Values estimated by a neural network for materials that may not exist (not first-principles results)

[ML-r²SCAN] Rb₂GdH₅ (Pnma, no. 62), 300 K: 100 × κC/(κP + κC) = 11.0
[ML-r2SCAN+rVV10 with HSE06 band edges] orthorhombic PbO(100)/rhombohedral NaYS₂(0001) interface: ΔEc (PbO relative to NaYS₂) = -1.24 eV
[ML-r2SCAN+SOC] La6Sn2RuS14 (P3): valence-band spin splitting = 10.63 meV
[ML-r2SCAN+rVV10 shifted to the HSE06 gap] C₁₂H₂₄MnF₁₀O₈ (P1̄, no. 2): predicted offset of the absorption onset above the band gap = 0.898 eV
[ML-r²SCAN] Sc8C3N4 (R-3m): absorptive part of the interband relative permittivity at 1 eV = 11.5
[ML-r²SCAN] BiK2 (P63/mmc): calculated density = 3.68 g/cm^3
[ML-r²SCAN] Pt₃PdMn₄ (R3, no. 146) (remark: probably metallic, and in good metals electrons carry most of the heat): κph,min = 0.826 W m⁻¹ K⁻¹
[ML-r2SCAN+rVV10 and r2SCAN] C₂H₂ZnO₄ (P4₃2₁2, no. 96): frequency of the strongest IR mode = 1838 cm-1
[ML-r²SCAN] La₂Cr₃Si₄ (P2₁/c, no. 14): reflectance at the local minimum of the reflection spectrum = 45.1 %
[ML-r²SCAN] Zr₅Zn₂Ag₃ (P4/nmm, no. 129): absorptive part of the interband relative permittivity at 1 eV = 36.8
[ML-r²SCAN] Ga4As3P (P-43m): predicted lowest direct bandgap = 1.28 eV
[ML-r2SCAN+rVV10] Ti₃Al₂Ru₄Au₃S₁₅ (P4̄m2, no. 115): vl = 5.06 km/s
[ML-r2SCAN+rVV10 with HSE06 band edges] hexagonal Li₃As(0001)/cubic SrTiO₃(110) interface: ΔEc (Li₃As relative to SrTiO₃) = 0.77 eV
[ML-r²SCAN] Sc₂RhPtNi (Imm2, no. 44): ωp,min = 3.26 eV
[ML-r2SCAN with HSE06 band edges] BaPd₂S₄ (P2₁/m, no. 11), arsenic substituting for sulfur (As_S), Δμ at the growth limit of lowest defect ΔHf (remark: further charges may be stable): defect formation energy at the valence band maximum (q = -1) = 2.29 eV
[ML-r²SCAN] IrPt2Si4 (P21/m): resistivity × MFP, worst axis = 57 ×10⁻¹⁶ Ω m²